| formula | space group | theory | HSE06 adsorption energy of C [eV] |
|---|---|---|---|
| monoclinic YTi4N6 (10-1) | C2/m | an ML model of the study of adsorption in HSE06 (starting from r2SCAN+rVV10's structures) | 3.20 |